{"compound": "RuAl (110) coating on Si2N2O (110)", "method": "ML-r2SCAN+rVV10", "remark": "this method failed a lab check", "work of separation [J/m²]": 2.11}
{"compound": "PdSO3", "space_group": "#12", "system": "C at the O position", "method": "ML-r2SCAN+rVV10 with HSE06 band edges", "remark": "further charges may be stable", "transition level above valence band (0/-1) [eV]": 1.62}
{"compound": "Ba3Sr3Br2N3Cl", "space_group": "P-4", "system": "(120) surface", "method": "ML-r2SCAN+rVV10", "ionization energy [eV]": 2.54}
{"compound": "NaCaNdZr7NbC9", "space_group": "#115", "method": "ML-r2SCAN", "energy of formation [eV/atom]": -0.67}
{"compound": "TaTi4Nb3Ga2C6", "space_group": "#6", "method": "ML-PBEsol + spin-orbit coupling", "phonon-limited resistivity at 300 K [μΩ cm]": 30.9}
{"compound": "MgCd2Se2S", "space_group": "#9", "system": "(110) surface, from the bulk band edges", "method": "ML-r2SCAN", "ionization energy [eV]": 6.32}
{"compound": "C8H3NOS2", "space_group": "#14", "method": "ML-r2SCAN+rVV10", "mean electron mass [m_e]": 4.6}
{"compound": "amorphous SiO2/HfO2 interface modified by an oxide layer of 75 at.% U and 25 at.% Ag on a cation basis", "method": "ML-r2SCAN", "remark": "a learned potential made the glass; this method failed a lab check; the HfO2 is largely crystalline", "threshold shift [V]": -0.366}
{"compound": "CaBe(CO3)2", "space_group": "Pc", "method": "ML-r2SCAN", "shear modulus [GPa]": 36.6}
{"compound": "Hf5Zn4Al", "space_group": "#123", "method": "ML-r2SCAN", "plasma frequency [eV]": 3.00}
{"compound": "CaRh", "space_group": "#166", "method": "ML-r2SCAN+rVV10", "energy of formation [eV/atom]": -0.26}
{"compound": "Zr (0001) coating on LiF (001)", "method": "ML-r2SCAN+rVV10 with HSE06 band edges", "electron barrier [eV]": 4.80}
{"compound": "P2O3", "space_group": "R-3m", "system": "P and O on each other's sites, charge: 0", "method": "ML-r2SCAN+rVV10", "energy to exchange two nearby atoms [eV]": 4.43}
{"compound": "a-HfO2/crystalline TaZrN2 interface", "method": "ML-r2SCAN", "remark": "a learned potential made the glass", "unrelaxed work of separation [J/m²]": 1.23}
{"compound": "CsRuO2", "space_group": "#63", "system": "(110) surface", "method": "ML-r2SCAN", "ionization energy [eV]": 1.78}
{"compound": "P-3m1 Ho2O2Se(01-11) on P21/m V2O5(001)", "method": "ML-r2SCAN+rVV10", "remark": "this method failed a lab check", "work of separation [J/m²]": 0.63}
{"compound": "Cmce Ga(001) on P-3m1 BaMg2As2(0001), fit 2", "method": "ML-r2SCAN+rVV10 with HSE06 band edges", "remark": "this method failed a lab check", "electron barrier [eV]": 0.64}
{"compound": "SrHf0.75Ti0.25O3/Ba0.5Sr0.5HfO3 on PbHf0.75Sn0.25O3(001)", "method": "an ML model of a dielectric-dependent hybrid + spin-orbit coupling", "remark": "this method failed a lab check", "hole barrier from the first layer into the second [eV]": 0.24}
{"compound": "CsMg4Tl2Rh2F17", "space_group": "C2/c", "method": "ML-r2SCAN", "mean electron mass [m_e]": 6.7}
{"compound": "AgCr2Se4", "space_group": "Pnma", "method": "ML-r2SCAN", "energy of formation [eV/atom]": -0.63}
{"compound": "Cu3FePt4", "space_group": "#123", "system": "(101) surface", "method": "ML-r2SCAN", "work function [eV]": 4.80}
{"compound": "Ca3Th2HfP6", "space_group": "#12", "method": "ML-r2SCAN+rVV10", "mean electron mass [m_e]": 0.273}
{"compound": "monolayer SnS2 on Cu(110)", "method": "ML-r2SCAN+rVV10", "unrelaxed work of separation [J/m²]": 4.36}
{"compound": "Ga7SbP6", "space_group": "#146", "method": "ML-r2SCAN", "electronic permittivity by r2SCAN": 10.4}